Estimates from a network trained on simulations for known or invented materials.

ML-r²SCAN+rVV10 run on C12H13GaOS (P21, No. 4) finished: electron effective mass = 5.0 m_e
ML-r²SCAN+U+rVV10 run on NaCaCrCl6 (P-31c) finished: electron effective mass = 15.9 m_e
ML-r²SCAN+rVV10 run on Ba1 Br6 Ca1 Sr1 (P-31c, No. 163) finished: electron effective mass = 0.45 m_e
ML-DFT (r2SCAN) run on Ir1 O8 Sr1 V2 (C2, No. 5) finished: electron effective mass = 9.0 m_e
ML-r²SCAN+rVV10 run on Cs2 Ge1 P2 (Ibam, No. 72) finished: electron effective mass = 1.19 m_e
ML-DFT (r2SCAN) run on BaY2F8 (C2) finished: electron effective mass = 0.97 m_e
ML-r²SCAN+U run on Cd1 F15 Ga3 Zn2 (C2/m, No. 12) finished: electron effective mass = 0.49 m_e
ML-r²SCAN+U run on Cl7 Mo3 Se1 (P3m1, No. 156) finished: electron effective mass = 2.12 m_e
ML-DFT (r2SCAN) run on Ag2 Al1 B9 O20 Te2 (Fddd, No. 70) finished: electron effective mass = 4.0 m_e
ML-r²SCAN+rVV10 run on Br1 Te1 (C2/m, No. 12) finished: electron effective mass = 0.34 m_e
ML-DFT (r2SCAN) run on Rb2LiTiOF5 (I4mm) finished: electron effective mass = 23.4 m_e
ML-r²SCAN+rVV10 run on Ge2 Na3 Pa1 Te6 (C2/m, No. 12) finished: electron effective mass = 19.9 m_e
ML-DFT (r2SCAN) run on MgYCrS4 (Imma) finished: electron effective mass = 0.77 m_e
ML-DFT (r2SCAN) run on O6 P2 Pd1 (P-31m, No. 162) finished: electron effective mass = 12.3 m_e
ML-DFT (r2SCAN) run on Er2Ra(SeO4)2(TeO3)2 (P-1) finished: electron effective mass = 2.49 m_e
ML-DFT (r2SCAN) run on Ca2 Ga1 O5 Sc1 (P41, No. 76) finished: electron effective mass = 0.54 m_e
ML-DFT (r2SCAN) run on Mn2 Na3 Se6 U1 (C2/m, No. 12) finished: electron effective mass = 7.1 m_e
ML-r²SCAN+U run on holmium cobaltite (Pnma, No. 62) finished: electron effective mass = 1.41 m_e
ML-DFT (r2SCAN) run on C1 Cs2 N2 (Immm, No. 71) finished: electron effective mass = 0.61 m_e
ML-DFT (r2SCAN) run on Al1 Ga2 Ge1 Os1 Tc1 (C2, No. 5) finished: electron effective mass = 1.17 m_e
ML-r²SCAN+rVV10 run on TiSiOF6 (Pmmn) finished: electron effective mass = 12.7 m_e
ML-r²SCAN+rVV10 run on Sr4Ca10TeP8 (P-1) finished: electron effective mass = 0.91 m_e
ML-DFT (r2SCAN) run on Sr2PuO2(PO4)2 (C2/m) finished: electron effective mass = 10.9 m_e
ML-HSE06 with spin-orbit coupling where it matters, over all directions run on In2 Pb2 S5 (Ima2, No. 46) finished: electron effective mass = 0.47 m_e
ML-DFT (r2SCAN) run on Co1 O6 Se1 Sr2 (P21/c, No. 14) finished: electron effective mass = 0.50 m_e
ML-DFT (r2SCAN) run on ScNaF4 (C2/c) finished: electron effective mass = 10.0 m_e
ML-r²SCAN+rVV10 run on CdSe (I4/m) finished: electron effective mass = 0.153 m_e
ML-DFT (r2SCAN) run on Cu1 In1 S3 V1 (Cmcm, No. 63) finished: electron effective mass = 2.04 m_e
ML-DFT (r2SCAN) run on F5 Na1 Pd2 (Imma, No. 74) finished: electron effective mass = 4.5 m_e
ML-r²SCAN+U run on Bi1 Fe3 O6 (I4/mcm, No. 140) finished: electron effective mass = 5.2 m_e
ML-r²SCAN+U run on InAs2O5 (C2/c) finished: electron effective mass = 1.39 m_e
ML-r²SCAN+rVV10 run on V3O7(OH) (P21/m) finished: electron effective mass = 2.70 m_e